# Neural-network predictions for possibly hypothetical materials (not simulated directly)

With ML-r2SCAN, we obtain for tetragonal lutetium digermanate a predicted band gap volume deformation potential of -4.85 eV.

Calculations on CoTiF$_{5}$ in C2/m with ML-r²SCAN+U yield a predicted band gap volume deformation potential of 0.90 eV.